{"formula": "amorphous Ta37Al34Sb29 oxide", "xc": "ML-DFT (r2SCAN)", "remark": "a learned potential made the glass", "E_form [eV per atom]": -2.67}
{"formula": "Ni(111) on a LaScO3(100) substrate", "xc": "ML-r²SCAN+rVV10", "remark": "this method failed a lab check", "work of interfacial separation per unit area [J/m²]": 1.58}